Within an ML model of a learned potential, amorphous Si58La27Ta9Ti6 oxynitride with 23% N is found to have a mass density (ρ) of 4.3 g cm⁻³.

AlLaSiO$_{x}$ glass (Al:La:Si = 39:36:25) was studied in an ML model of a learned potential, where its mass density (ρ) equals 4.2 g cm⁻³.

Within an ML model of a learned potential, amorphous Sc40As36Y24 oxide is found to have a mass density (ρ) of 4.2 g cm⁻³.

Within an ML model of a learned potential, amorphous Y60Si40 oxynitride with 10% N is found to have a mass density (ρ) of 4.3 g cm⁻³.

Within an ML model of a learned potential, amorphous Si45Al41Sc14 oxynitride with 23% N is found to have a mass density (ρ) of 2.9 g cm⁻³.

Si-Ti-Sc-O-N glass (cation ratio Si:Ti:Sc = 52:36:12, N/(N+O) = 0.2) was studied in an ML model of a learned potential, where its mass density (ρ) equals 3.2 g cm⁻³.

Within an ML model of a learned potential, Ge-Al-O-N glass (cation ratio Ge:Al = 76:24, N/(N+O) = 0.07) is found to have a mass density (ρ) of 3.3 g cm⁻³.

Si-La-Sc-Ti-O-N glass (cation ratio Si:La:Sc:Ti = 62:17:17:4, N/(N+O) = 0.14) was studied in an ML model of a learned potential, where its mass density (ρ) equals 3.5 g cm⁻³.

Within an ML model of a learned potential, Ge–Si–Te glass (18 at.% Ge, 26 at.% Si and 56 at.% Te) is found to have a mass density (ρ) of 4.5 g cm⁻³.

Si-La-Al-O-N glass (cation ratio Si:La:Al = 61:29:10, N/(N+O) = 0.09) was studied in an ML model of a learned potential, where its mass density (ρ) equals 3.7 g cm⁻³.

Within an ML model of a learned potential, amorphous Ge28Si3Se69 is found to have a mass density (ρ) of 3.8 g cm⁻³.

Within an ML model of a learned potential, Ga-Sc-Ta-O-N glass (cation ratio Ga:Sc:Ta = 73:21:6, N/(N+O) = 0.32) is found to have a mass density (ρ) of 4.7 g cm⁻³.